Machine-learning estimates for possibly hypothetical materials (not calculations).

compound & space group & case & theory & remark & result \\
\hline
SiO$_{2}$/HfO$_{2}$ (amorphous, oxide dipole layer with Ge/Pm = 50/50) & - & - & ML-r²SCAN & a learned potential made the glass; this method failed a lab check; the HfO2 is largely crystalline & threshold shift -0.29 V \\
SrMg$_{7}$Mn$_{7}$SiO$_{24}$ & #160 & - & ML-HSE & - & predicted band gap 3.1 eV \\
SrHfV$_{2}$MoO$_{11}$ & #9 & - & ML-HSE & - & predicted band gap 4.2 eV \\
Ga$_{4}$Si$_{3}$Mo$_{3}$N$_{12}$ & #160 & - & ML-HSE06 with spin-orbit coupling where it matters, over all directions & - & mean electron mass 0.7 m_e \\
KLaTeS & #160 & (0001) surface plane & ML-r²SCAN+rVV10 & - & surface energy 0.5 J/m2 \\
BaMnAlF$_{7}$ & #15 & - & ML-r²SCAN+U and HSE06 & - & static permittivity 11 \\
Na$_{3}$Li$_{2}$Tl$_{3}$Ga$_{4}$Te$_{9}$ & #5 & - & ML-r²SCAN+rVV10 & - & mean electron mass 0.5 m_e \\
a-Fe$_{84}$B$_{12}$C$_{4}$ (at.%) & - & - & ML-r²SCAN & a learned potential made the glass & density 7.4 g/cm³ \\
ErNb$_{4}$S$_{8}$ & #2 & (001) surface plane & ML-RPBE & - & adsorption energy of S by RPBE -0.4 eV \\
hexagonal MoP(10$\bar{1}$0)/rhombohedral InSe(0001) & - & - & ML-r²SCAN+rVV10 & this method failed a lab check & work of separation 0.3 J/m² \\
Mg$_{2}$Si$_{2}$NP$_{3}$ & #5 & - & ML-r²SCAN & - & electronic permittivity 7.2 \\
BaSn2O3 & C2/c & (110) surface, from the bulk band edges & ML-r²SCAN & - & ionization energy 4.0 eV \\
Y2Be2SiO7 & P21 & Cu on Be's site & an ML model of the study of a defect (r²SCAN, against HSE06's band edges) & further charges may be stable & defect's formation energy in mid-gap, under the growth that favours it 0.9 eV \\
ScCrCoSi2 & P4/nmm & (103) surface & ML-GGA-PBEsol & - & work function 4.3 eV \\
ordered Ca$_{0.5}$Ba$_{0.5}$Cu$_{2}$ & #71 & - & ML-r²SCAN & - & predicted band gap 0.0 eV \\
ordered Ba$_{1.5}$Ca$_{0.5}$Mo & #38 & - & ML-HSE & - & predicted band gap 0.0 eV \\
Sc4Ru3In & P4/mmm & - & ML-r²SCAN & - & energy of formation -0.6 eV/atom \\
PaGe$_{3}$ & #230 & (110) surface plane & ML-r²SCAN & - & work function 4.1 eV \\
Mn$_{16}$Ag$_{7}$BiTe$_{8}$S$_{24}$ & #51 & - & ML-HSE & - & predicted band gap 0.0 eV \\
Ca$_{2}$Cu$_{3}$Ge$_{5}$ & #194 & - & ML-r²SCAN, quasi-harmonic to first order & - & mean linear thermal expansion at 300 K by r2SCAN 17 10⁻⁶/K \\
monolayer MoS2 on IrTe2 & - & - & ML-r²SCAN+rVV10 with HSE06 band edges & this method failed a lab check & electron barrier 0.8 eV \\
Na$_{5}$Ni$_{5}$N$_{6}$O$_{4}$ & #33 & - & ML-r²SCAN+U & - & predicted band gap 0.3 eV \\
film of Al$_{0.7}$B$_{0.3}$O$_{1.29}$N$_{0.14}$ on 4H-SiC & - & - & ML-r²SCAN with hybrid band edges & a learned potential made the glass; this method failed a lab check & electron barrier 1.4 eV \\
Mg$_{2}$HfS$_{4}$ & #65 & - & ML-HSE & - & predicted band gap 2.5 eV \\